Estimated by a model fitted to DFT

With ML-estimated r2SCAN+rVV10, we obtain for P63/mmc Mo2GaC(10-10) on F-43m ZnS(110) (remark: this method failed a lab check: work of separation) a work of interfacial separation of 0.69 J/m^2. Calculations on a film of V(110) on BiOCl(001) with ML-estimated r2SCAN+rVV10 (remark: this method failed a lab check: a work of adhesion's change between two substrates) yield a work of separation (WoS) of 1.59 J/m^2.